Surrogate-model predictions

At the ML-r2SCAN+rVV10 level, CaTe (100) covered by BaCeO<sub>3</sub> (010) shows a work of separation of 0.9 J/m².
According to ML-r2SCAN+rVV10, Pnma PdGe(101) on I4/m Nb4N5(100) has a work of separation of 1.8 J/m².
At the ML-r2SCAN+rVV10 level, P63/mmc InSe(0001) on I-42d CdSnP2(110) shows a work of separation of 0.2 J/m².
At the ML-r2SCAN+rVV10 level, W<sub>2</sub>C (010) covered by LaZn (110) shows a work of separation of 3.6 J/m².
According to ML-r2SCAN+rVV10, Nb<sub>3</sub>B<sub>2</sub> (100) covered by Ir<sub>3</sub>Si (101) has a work of separation of 5.4 J/m².
At the ML-r2SCAN+rVV10 level, Ni<sub>2</sub>Si (101) covered by Ir (100) shows a work of separation of 5 J/m².
At the ML-r2SCAN+rVV10 level, LuPd (100) covered by ErMg (100) shows a work of separation of 2.9 J/m².
According to ML-r2SCAN+rVV10, ThCu<sub>2</sub>P<sub>2</sub> (0001) covered by BeTe (111)B has a work of separation of 1.1 J/m².
At the ML-r2SCAN+rVV10 level, NbBO<sub>4</sub> (110) covered by MgF<sub>2</sub> (101) shows a work of separation of 1.4 J/m².
According to ML-r2SCAN+rVV10, La<sub>2</sub>O<sub>2</sub>Se (0001) covered by Ti<sub>2</sub>N (111) (remark: this method failed a lab check: work of separation) has a work of separation of 1.6 J/m².
At the ML-r2SCAN+rVV10 level, Ti<sub>8</sub>C<sub>5</sub> (0001) covered by CoSn<sub>2</sub> (110) shows a work of separation of 3.5 J/m².
At the ML-r2SCAN+rVV10 level, Cmcm CaAg(010) on R-3m RbSmS2(0001) (remark: this method failed a lab check: work of separation) shows a work of separation of 0.3 J/m².